| crystal | space group | system | theory | remark | result |
|---|---|---|---|---|---|
| Sn2Ca3Te4 | R-3m, rhombohedral | - | ML-r2SCAN meta-GGA | - | enthalpy of formation -1.3 eV per atom |
| ScGa on c-BN(110) | - | - | ML-r2SCAN meta-GGA | - | interface energy per unit area 2.1 J/m2 |
| In4HgSb4Te(11-20) surface | R3m, rhombohedral | from the bulk band edges | ML-HSE06 hybrid DFT | - | valence band maximum below the vacuum level 4.9 eV |
| Al5Co2 | P63/mmc, hexagonal | - | ML-r2SCAN meta-GGA | - | bulk elastic modulus 140 GPa |
| Al0.25Ga0.75As/AlAs0.5625Sb0.4375 on GaAs(001) | - | - | ML-HSE06+SOC | this method failed a lab check | valence band discontinuity ΔE_v (positive if higher in the first layer) -0.3 eV |
| Mn solute in Cu at 850 K | - | - | ML-r2SCAN meta-GGA | - | Gibbs free energy of grain boundary segregation -0.2 eV |
| ZrHfBa2Se6(311) surface | Fm-3m, cubic | - | ML-r2SCAN+rVV10 | - | valence band maximum below the vacuum level 5.2 eV |
| Yb/AlN (10-10) metal-semiconductor junction | - | - | ML-r2SCAN meta-GGA | - | interface energy per unit area 1.3 J/m2 |